Formula; Space group; Case; Functional; Remark; Result
TiSi (001)/ilmenite-type CaSnO3 (0001); -; -; ML-r2SCAN+rVV10 with HSE06 band edges; this method failed a lab check; n-type SBH 0.08 eV
Ba12Li10Pb8O35; P21/c, no. 14; -; ML-GW (G₀W₀@r2SCAN); -; estimated Eg 2.46 eV
In2O3–ZnO–Al2O3–P2O5 glass (29.1 mol% In2O3, 50.7 mol% ZnO, 14.9 mol% Al2O3, 5.2 mol% P2O5); -; -; ML-r²SCAN; a learned potential made the glass; static dielectric constant 12.5
Cs3(HTeO4)(TeO4); P21/m, no. 11; -; ML-r²SCAN; -; ΔHf -1.37 eV per atom
LiAgAl2Te4; Pm; (111) surface, from the bulk band edges; ML-r2SCAN+rVV10; -; ionization potential (IP) 4.83 eV
LaBi (100)/ZnWO4 (110); -; -; ML-r2SCAN+rVV10 with HSE06 band edges; this method failed a lab check; n-type SBH 0.26 eV
Al2O3–SiO2–Sc2O3 glass (48.5 mol% Al2O3, 46.2 mol% SiO2, 5.4 mol% Sc2O3); -; -; an ML model of a learned potential; -; density (d) 2.73 g/cm^3
As; Cmce; dilute Zr solute; ML-r2SCAN+rVV10; -; solution energy relative to the elemental solute -0.97 eV
V3AlBi(112); I4/mmm, no. 139; -; an ML model of the study of adsorption in HSE06 (starting from r2SCAN+rVV10's structures); -; energy of adsorption of CO from the Heyd–Scuseria–Ernzerhof (HSE06) functional -2.43 eV
CsK2TaTe4(112); I-42m, no. 121; from the bulk band edges; ML-HSE06; -; ionization potential (IP) 4.70 eV
HC(NH2)2GeI3; Amm2; -; ML-HSE06; -; electronic part of the relative permittivity (εel) 5.66
Y2PtS4(111); Fd-3m, no. 227; -; ML-r2SCAN+rVV10; -; surface energy 0.74 J m⁻²